| Formula | Symmetry | Theory | Interband ε2 (0.75 eV) |
|---|---|---|---|
| titanium vanadium silicide TiV2Si6 | C222 | ML-r²SCAN | 26.1 |
| intermetallic Mo12Ga2ZrIn | Pmmm | ML-r²SCAN | 66 |
| intermetallic K6Mg17In12Ir | P3 | ML-r²SCAN | 50.3 |
| intermetallic SrCaMg2Pt4 | R-3m | ML-r²SCAN | 34.4 |
| Ba5In5Ga2Sn2 | P21/m | ML-r²SCAN | 26.5 |
| lutetium niobium gold silicide LuNbAu2Si4 | P4mm | ML-r²SCAN | 35.0 |
| intermetallic Ca5PdRh2 | I4/mcm | ML-r²SCAN | 38.3 |
| NbV3Mo4 | P4/mmm | ML-r²SCAN | 36.1 |
| magnesium barium carbide MgBa2C | P4mm | ML-r2SCAN+rVV10 | 23.1 |
| Ti5Sb10Pd24Pt16 | Immm | ML-r²SCAN | 55 |
| Cu8Ni2Ag16Ru4C3 | P3m1 | ML-r²SCAN | 62 |
| intermetallic Sr12MgCd2Ag3 | P4_2/mcm | ML-r²SCAN | 42.4 |